These calculated values have been blurred a little, so none is exact.

Note that the approximate hybrid DFT (HSE06) (2-/3-) defect level below the bottom of the conduction band for a defect pair of Si on the Hf site and Al on the Zr site in monoclinic ordered Hf$_{0.5}$Zr$_{0.5}$O$_2$ (#7, compositionally ordered alloy) (remark: some electrons of Al_Zr–Si_Hf(-2) may be the host's own; some electrons of Al_Zr–Si_Hf(-3) may be the host's own) is 0.32 eV.
We report the approximate DFT (r2SCAN) E$_{seg}$ (relative to bulk Al$_{0.25}$Ga$_{0.75}$N) for a substitutional Be impurity (Al or Ga site) at the Al$_{0.25}$Ga$_{0.75}$N/GaN(0001) interface (impurity sheet density 2.85×10¹⁴ cm⁻²) as 0.0 eV.
For reference, the approximate DFT (r2SCAN) lowest site segregation energy ΔE$_{seg}$ for lead in titanium at 600 K is -0.58 eV.
The predicted shift in the Schottky barrier for electrons for B substituting for Si in plane 4 (site 8, 4 Si neighbors) at the a-Ti$_{0.50}$Si$_{0.50}$/Si interface, wide sample 7, using approximate HSE06 with spin–orbit coupling, is 0.33 eV.
This section concerns the Sn–vacancy pair moving on the Ni sublattice in cubic nickel (Ni) (#225, fcc), whose highest saddle-point energy for solute jumps in approximate DFT (r2SCAN) is about 0.87 eV.
The shift in the Schottky barrier for electrons for B for Si in the film (site 4, with 3 Ti, 2 Ge and 2 Si as neighbours) at a contact of amorphous Ti0.50(Si,Ge)0.50 on Si0.5Ge0.5, sample 4, according to approximate HSE06 with spin–orbit coupling, is -0.06 eV.
The approximate DFT (r2SCAN) data give the complex binding energy (Si$_{\mathrm{Hf}}^{+}$ + Si$_{\mathrm{Hf}}^{2+}$ ⇌ (Si$_{\mathrm{Hf}}$–Si$_{\mathrm{Hf}}$)$^{3+}$, energy released on pairing) for a defect pair of a Si-on-Hf antisite and a Si-on-Hf antisite in zircon-type hafnium silicate (remark: the host may rearrange around Si_Hf(+2)) as about 1.2 eV.
We consider a largely disordered AlPd gate electrode on ZrO$_2$, with 7 O/nm² at the interface (remark: a learned potential made the glass), for which the approximate DFT (r2SCAN) unrelaxed work of separation is about 4.3 J/m².
For the W$_{sep}$ of InAs(100) [F$\bar{4}$3m] deposited on Cu$_2$CdSnTe$_4$(001) [I$\bar{4}$2m], approximate r2SCAN+rVV10 yields 0.61 J/m².
In this work, the (0/-) defect level above the top of the valence band for Sc on Hf's site next to Sr on Hf's site in monoclinic HfO2 (P21/c) (remark: the host may rearrange around Sc_Hf–Sr_Hf(0); the host may rearrange around Sc_Hf–Sr_Hf(-1)) at the approximate PBE0 level is 1.62 eV.
When migration of the Br interstitial in hexagonal molybdenum disulphide (MoS$_2$) (#194, bulk 2H, singly negative) (remark: r2SCAN's barrier changed by -0.31 eV from the smaller supercell to the larger, so it may not be converged in the cell's size) is treated with approximate DFT (r2SCAN), the energy barrier for migration within the (0 0 1) plane is 1.0 eV.
